README: all listed values are machine-learned estimates of what the stated method would give and should not be cited as calculations or measurements. Some random noise has been added.

For Zn on Si's site next to interstitial vanadium in diamond cubic Si (Fd-3m), the estimated HSE06 pairing energy for neutral pair from neutral constituents (positive = bound) is 2.27 eV.
Estimated HSE06 predicts the pair binding energy (neutral defects, positive means attraction) for Na incorporated on the Ge sublattice adjacent to Ba incorporated on the Ge sublattice (Na_Ge–Ba_Ge) in zinc-blende Si0.5Ge0.5 (F-43m, an ordered alloy) to be 2.7 eV.
For the incremental binding energy (separate cluster and interstitial minus the combined complex, all neutral) for the complex formed when an interstitial Zn atom joins a single Sn4V defect in diamond-cubic Ge (Fd-3m), the estimated HSE06 value is 2.5 eV.
Using estimated HSE06, we find that the complex binding energy (neutral pair from neutral constituents, > 0 is attractive) for the Ag_Ge–Bi_Ge center in Ge is 0.60 eV.
For the Na interstitial added to a vacancy with two Zn on neighbouring lattice sites in germanium, the trap binding energy (last interstitial only, all species neutral, positive if trapped) at the estimated HSE06 level of theory is 2.5 eV.
We report the estimated HSE06 complex binding energy (neutral defects, positive means attraction) for a pair made of substitutional arsenic on the germanium site and palladium at an interstitial site (As_Ge–Pd_i) in zinc-blende SiGe (F-43m, modeled as an ordered alloy) as 0.0 eV.
Our estimated HSE06 estimate of the total complex binding energy (summed formation energies of the neutral constituents minus that of the neutral cluster) for a complex of one vacancy and two Sb and two Be on adjoining lattice sites in α-Ge is 4.7 eV.
Estimated HSE06 puts the interstitial trapping energy for an interstitial Cr atom held at the vacancy-dopant cluster P3V in diamond-cubic germanium (#227) (remark: all defects neutral) at 3.5 eV.
As for the Br$_{\mathrm{Si}}$-Au$_{\mathrm{i}}$ complex in zincblende SiGe (F$\bar{4}$3m, alloy in an ordered configuration), the E$_{b}$ for neutral pair from neutral constituents (> 0 is attractive) with estimated HSE06 comes out at 2.5 eV.
For interstitial N next to interstitial Zn in zinc-blende SiGe (F-43m, an ordered alloy), we find the estimated HSE06 binding energy (positive if they attract) (between neutral defects) to be 1.87 eV.
Estimated binding energy (energy cost of separating the pair) for neutral defects for a titanium–phosphorus defect pair (Ti_i–P_Ge) in diamond-cubic germanium (estimated HSE06): 0.8 eV.
The value we adopt for the estimated HSE06 total binding energy of a single Ge2C2V defect in Si (remark: all defects neutral) is 2.08 eV.
We report the estimated HSE06 interstitial trapping energy for the complex formed when O at an interstitial site joins the vacancy-centred As3V cluster in α-Ge (remark: all defects neutral) as about 0.5 eV.
Estimated HSE06 binding energy of the complex for neutral defects (energy released on pairing) for W in an interstitial position adjacent to a vacancy in diamond cubic Si (Fd-3m): 2.7 eV.
The estimated HSE06 result for the binding energy of the complex for neutral defects (energy cost of separating the pair) of the Re_Si-Ta_i complex in zinc-blende GeSi (ordered alloy structure) is 2.03 eV.
In estimated HSE06, the complex binding energy (positive = bound) for neutral pair from neutral constituents associated with Al on Si's site next to Ca on Si's site in diamond cubic Si (Fd-3m) is about 1.1 eV.
